Estimates, from a fitted model

# ML-estimated elastic stiffness constant C11 [GPa]; ML-estimated mean atomic volume [Å³]
Mn0.03Kr0.97 5.7 44.3
EuTi0.6Nb0.4O3 301 12.43
Cu0.96Au0.04 175 11.99
EuGe9Mo15 338 15.70
Nb0.8Mo0.2 274 17.41
Hf0.28V0.72 160 16.24
Ga2.4Ti0.1F1.6 74 16.46
Cu0.04Ag0.96 128 16.87
Br1 Zn1 36.7 27.4
Ti0.73V0.27 142 16.52
Cs1 Cu1 F3 48.8 16.98
Zr0.9Ho0.1O1.909 357 11.70
N2 O5 Ti12 351 11.76
PbMg0.26Nb0.74O3 150 13.51
Bi4 Dy6 O15 157 15.27
Mg6 O8 Si1 286 9.59